These calculated values have been blurred a little, so none is exact.

Modelling the Zn–vacancy pair moving on the Ga sublattice in β-Ga2O3 (C2/m, q=-4) (remark: The guest and the vacancy have formal charges of one sign, so they may repel, and be kept together only by the definition) with approximate HSE06, one finds that the maximum E_saddle among steps that move the dopant is about 1.64 eV.
Using approximate r2SCAN+rVV10 with HSE06 band edges, we find that the conduction band offset of ZrNBr with respect to phosphorene for the 2D heterostructure ZrNBr/phosphorene is -0.51 eV.
In this work, the charge-state transition level (2−/0) referenced to the VBM for interstitial O (O_i) in monoclinic HfO2 (P21/c) at the approximate HSE06 level is 2.16 eV.
At the approximate r2SCAN+rVV10 with HSE06 band edges level, the valence band offset of Bi2Te3 with respect to LaOBr for the 2D heterostructure LaOBr/Bi2Te3 (remark: this method failed a lab check: barrier for holes) is about 1.8 eV.
Property: metastable charge-state transition level (0/+) under the CBM; system: the H–Si complex (H_i–Si_N) in β-Si3N4 (P63/m); approximate HSE06 value: about 4.15 eV.
Within approximate r2SCAN, the barrier to long-range migration in three dimensions for the Zn–vacancy pair moving on the Al sublattice in fcc Al (Fm-3m) comes to about 0.54 eV.
Approximate r2SCAN+rVV10 | rhombohedral Sb(0001) on tetragonal V8N(100) | W_sep | 2.49 J/m^2
The approximate PBE0 charge-state transition level (2+/3+) referenced to the VBM for the vacancy–Zr complex (V_N–Zr_Al) in wurtzite AlN (P63mc) is 0.90 eV.
Approximate HSE06 metastable charge-state transition level (−/0) under the CBM for the vacancy–vacancy complex (V_Mg–V_Mg) in rock-salt MgO (remark: v_Mg–v_Mg(0) can rearrange into a lower defect; the host may rearrange around v_Mg–v_Mg(0)): 5.44 eV.
If you need the E_bind (isolated defects minus complex) for neutral pair from neutral constituents for the H–O complex (H_i–O_N) in β-Si3N4 (P63/m) (remark: the host may rearrange around O_N–H_i(0); the host may rearrange around O_N(0)), approximate HSE06 gives about 4.0 eV.
